All values below are estimates from a machine-learned model of what the named method would give, not calculations or measurements. Some random noise has been added.

Checked the estimated r2SCAN relaxed film-substrate work of separation for CuAl2-type Ni2B(112) coated with Au(001), with H at 1/2 monolayer coverage at the boundary (remark: not checked against measurements) and got 1.6 J/m2.
Estimated r2SCAN+rVV10 | Cr(110) on TaN(10-10) (tungsten carbide structure) with 14.5 B atoms per square nanometre trapped beneath the film (remark: this method has passed no lab check, and failed one on pairs that react) | relaxed work of adhesion | about 2.0 J/m²
For the interfacial work of separation for a film of TiAl(101) on Al-ended Ti2AlN(0001) (211 MAX structure) with 2.8 F atoms per square nanometre at the interface (remark: not checked against measurements), the estimated r2SCAN value is 1.7 J/m².
For V(110)/V-ended V2AlC(0001) (211 MAX structure) with 3/4 ML of Cl between film and substrate (remark: this method has passed no lab check, and failed one on pairs that react), the relaxed separation work (lower of the values for leaving the impurity on the film or on the substrate) expected from estimated r2SCAN+rVV10 is 1.3 J/m².
At the estimated r2SCAN level, the relaxed adhesion energy (work per area to split the interface, minimized over which surface keeps the impurity) for Pd(111) bonded to rutile-type IrO2(101) with N at 0.20 monolayer coverage in between (remark: not checked against measurements) is 1.2 J/m2.
Applied to the TiAl(101)/tetragonal zirconia-type HfO2(101) boundary decorated with 0.43 ML of B (remark: not checked against measurements), estimated r2SCAN gives the relaxed adhesion energy (work per area to split the interface, minimized over which surface keeps the impurity) as 0.7 J/m².
The predicted interfacial work of separation (both surfaces relaxed, impurity retained by the one that binds it more strongly) for an interface holding B at an areal density of 7.9 nm^-2 between Re(0001) and zircon-type YVO4(100) (remark: this method failed a lab check: a work of adhesion's change between two substrates), using estimated r2SCAN+rVV10, is 0.9 J/m2.
For the work of separation (relaxed, with the impurity staying on whichever surface gives the lower energy) for a film of Rh(111) on lithium niobate-type LiNbO3(11-20) with H at an areal density of 11.4 nm^-2 at the interface (remark: this method failed a lab check: a work of adhesion's change between two substrates), the estimated r2SCAN+rVV10 value is 0.61 J/m2.
